Machine-learning estimates, not calculations

surrogate r²SCAN+rVV10 predicts that a film of P6_3/mmc Ti2AlN(10-10) on Im-3m Ta(100) has an interfacial work of separation of 2.53 J/m2.